- ferroelectric orthorhombic zirconium dioxide, vanadium-on-Zr substitution: ML-HSE06 hybrid DFT (remark: further charges may be stable) trap level Et − Ev (+/0) 1.83 eV
- In0.125Al0.125Ga0.75N/Mg0.1875Cd0.25Zn0.5625O heterostructure, coherently strained to (0001)-oriented AlN: ML-HSE06 with spin–orbit coupling (remark: this method failed a lab check) valence band discontinuity ΔEv (positive if higher in In0.125Al0.125Ga0.75N) 0.05 eV
- Ba2Na13 (space group P-1), Ba_Na + Na_Ba antisite pair, charge: 0: ML-r2SCAN meta-GGA defect formation energy E_form of a closely spaced antisite pair -0.08 eV
- Ca2AsI(0001)/SrBi2Ta2O9(110): ML-r2SCAN+rVV10 (remark: this method failed a lab check) separation work 0.40 J/m2
- Sm8V4O3 (space group I4/mmm): ML-r2SCAN+rVV10 bulk modulus B0 78 GPa
- Ti3GeC2 (space group P63/mmc): ML-r2SCAN meta-GGA electrical resistivity at 300 K 18.1 μΩ cm
- a-TaSiOxNy (Ta:Si = 71:29, O:N = 83:17): ML-r2SCAN meta-GGA (remark: a learned potential made the glass) formation energy -2.55 eV/atom
- Hg3Bi2P4 (space group P1): ML-r2SCAN, quasi-harmonic to first order r²SCAN orientation-averaged coefficient of linear thermal expansion at 300 K 13.1 ppm/°C